These calculated values have been blurred a little, so none is exact

monoclinic HfO2, N_i-N_i associate
functional: approximate HSE06
acceptor ionization energy (0/-1): 3.13 eV

wurtzite GaN, B_Ga-Sn_Ga associate
functional: approximate HSE06
pairing energy (neutral pair from neutral constituents, positive means attraction): 0.05 eV